Surrogate-model predictions

With ML-HSE06, we obtain for the Cl interstitial [+3] in TiO2 in P42/mnm (rutile) a rate-limiting migration barrier of 1.08 eV.